Br<sub>9</sub>Na<sub>3</sub>Y<sub>2</sub> (R-3c) (at 300 K) was studied in ML-r²SCAN+rVV10, where its isotopically pure lattice thermal conductivity equals 0.43 W/(m K). YInSe2 (R-3m) was studied in ML-DFT (r2SCAN), where its mean lattice thermal conductivity with one isotope of each element at 300 K by the Boltzmann equation in r2SCAN equals 1.11 W/(m K). Within ML-DFT (r2SCAN), Mo<sub>2</sub>O<sub>8</sub>RbY (P-3m1) is found to have a mean lattice thermal conductivity with one isotope of each element at 300 K by the Boltzmann equation in r2SCAN of 1.09 W/(m K). Mg2CoO3 (Immm) (at 300 K) was studied in ML-r²SCAN+U, where its isotopically pure lattice thermal conductivity equals 25.9 W/(m K).